Surrogate-model predictions

* tetragonal MnPt (110) grown on orthorhombic IrSi (010): ML-estimated r2SCAN+rVV10 interfacial work of separation 3.57 J m⁻²
* tetragonal Mo<sub>5</sub>Si<sub>3</sub> (101) grown on tetragonal Nb<sub>3</sub>Si<sub>2</sub> (110): ML-estimated r2SCAN+rVV10 interfacial work of separation 5.09 J m⁻²
* hexagonal Y<sub>5</sub>Ge<sub>3</sub> (10-10) grown on hexagonal LaSeF (10-10): ML-estimated r2SCAN+rVV10 (remark: this method failed a lab check: work of separation) interfacial work of separation 1.41 J m⁻²
* tetragonal SnO<sub>2</sub> (100) grown on orthorhombic CaZrO<sub>3</sub> (100): ML-estimated r2SCAN+rVV10 interfacial work of separation 2.12 J m⁻²
* tetragonal Ni<sub>3</sub>P (100) grown on monoclinic TiO (20-1): ML-estimated r2SCAN+rVV10 interfacial work of separation 2.95 J m⁻²
* monoclinic Pt<sub>3</sub>Si (10-1) grown on tetragonal Pa (101): ML-estimated r2SCAN+rVV10 interfacial work of separation 5 J m⁻²
* SiC (11−20) (4H type) covered by CuPd (110): ML-estimated r2SCAN+rVV10 (remark: this method failed its lab check) interfacial work of separation 3.08 J m⁻²
* I4/m Ta4N5(100) on Fm-3m PbS(100): ML-estimated r2SCAN+rVV10 (remark: this method failed a lab check: work of separation) interfacial work of separation 1.75 J m⁻²
* cubic Cu<sub>3</sub>Au (100) grown on cubic Ra (100): ML-estimated r2SCAN+rVV10 interfacial work of separation 1.57 J m⁻²
* hexagonal Nb<sub>4</sub>AlC<sub>3</sub> (0001) grown on rhombohedral NaYS<sub>2</sub> (10-14): ML-estimated r2SCAN+rVV10 (remark: this method failed a lab check: work of separation) interfacial work of separation 1.4 J m⁻²
* Pm-3m RbAu(110) on F-43m CuBr(110): ML-estimated r2SCAN+rVV10 interfacial work of separation 0.48 J m⁻²
* hexagonal CrSb (10-10) grown on tetragonal MgGeAs<sub>2</sub> (100): ML-estimated r2SCAN+rVV10 (remark: this method failed a lab check: work of separation) interfacial work of separation 1.01 J m⁻²